Machine-learning estimates, not calculations

Within ML-HSE06 hybrid DFT, interstitial vanadium (V, which isn't a vacancy) next to interstitial vanadium (V, which isn't a vacancy) in alpha-Al2O3 in R-3c is found to have a binding energy (vanadium_i•• + vanadium_i••• → (vanadium_i–vanadium_i)•••••, positive means attraction) of -1.59 eV.
Within ML-predicted HSE06, P on O's site next to Sc on Hf's site in monoclinic HfO2 in P21/c is found to have a binding energy of the pair in charge state -2 of -0.16 eV.